Machine-learning estimates, not calculations

P6/mmm ZrB2(10-11) on F-43m AlSb(110); estimated r2SCAN+rVV10 (remark: this method failed a lab check: work of separation); separation work 1.75 J/m2
tetragonal Fe2B (001) covered by monoclinic Ta2Se3 (10-1); estimated r2SCAN+rVV10; separation work 1.66 J/m2
4H SiC (10-10) covered by tetragonal SnO2 (110); estimated r2SCAN+rVV10; separation work 2.44 J/m2
hexagonal SrP (10-10) covered by face-centered cubic Ni (100); estimated r2SCAN+rVV10 (remark: this method failed a lab check: work of separation); separation work 2.69 J/m2